Approximate values from a learned model (not calculations):

With ML-r2SCAN with HSE06 band edges, we obtain for RhGa on AlN(0001) (remark: this method failed a lab check) an n-SBH of 2.49 eV.
With ML-r2SCAN with HSE06 band edges, we obtain for Li incorporated on the Zn sublattice in Zn₂BiO₂(AsO₄) in Cmc2₁ (in the growth that favours it most) (remark: further charges may be stable) a defect formation enthalpy with the Fermi energy at midgap of 0.25 eV.
With ML-RPBE, we obtain for the (010) surface of SrAl₃Cu₁₀Pd₁₀ in C222 an OH adsorption energy using the revised PBE functional of Hammer, Hansen and Nørskov of -0.53 eV.
With ML-DFT-r2SCAN, we obtain for Sr₄MnTi₃O₁₂ in Im3̄m a bulk modulus of 190 GPa.